All results below come from a machine-learned surrogate that estimates what the named method would give; none is a calculation or measurement. Some random noise has been added.

The estimated r2SCAN relaxed separation work for the Pt3Sn(111)/rhombohedral trifluoride-type AlF3(01-12) stack with 3.5 atoms/nm² of Cl between the layers (remark: not checked against measurements) is 0.5 J/m2.
Within estimated r2SCAN, the relaxed separation energy per unit area for Sb(0001)/Nb-ended NbB2(0001) (aluminium diboride structure) with Mn at 8.3 atoms per nm² between film and substrate (remark: not checked against measurements) comes to about 2.9 J/m².
Estimated r2SCAN relaxed separation energy per unit area for W(110) bonded to rock salt-type NbC(110) with a sheet density of 1.3e15 F atoms per cm² in between (remark: not checked against measurements): 1.2 J/m².
Going by estimated r2SCAN+rVV10, the relaxed interfacial work of separation for the Ir(111)-on-β-YF3-type YF3(111) interface carrying Cl impurities at 6.7e14 cm⁻² (remark: this method failed a lab check: a work of adhesion's change between two substrates) should be about 0.4 J/m².
